Output of a DFT surrogate for real and hypothetical materials:

P3̄m1 MgBr₂(0001)/4H SiC(112̄0)
functional: ML-r²SCAN+rVV10 with HSE06 band edges
valence offset (film less substrate): -1.9 eV

Pnma MoO₃(100)/Fd3̄m P(111)
functional: ML-r²SCAN+rVV10 with HSE06 band edges
valence offset (film less substrate): -2.3 eV